Estimated by a model fitted to DFT

When TaB2(10-12) on ScPtSb(100) is calculated with ML-predicted r²SCAN+rVV10 (remark: this method failed a lab check: work of separation), the separation work is 3.01 J m-2.
When C2/m Hf2Te(001) on P-3m1 MgCl2(0001) is calculated with ML-predicted r²SCAN+rVV10 (remark: this method failed a lab check: work of separation), the separation work is 0.25 J m-2.
When the HfO2(111) (baddeleyite type)–Ce(111) interface is calculated with ML-predicted r²SCAN+rVV10 (remark: this method failed a lab check: a work of adhesion's change between two substrates), the ideal work of separation (W_sep) is 1.85 J m-2.
We ran ML-predicted r²SCAN+rVV10 on LuS(100) on Cu3Au(111) and found that its separation work is 2 J m-2.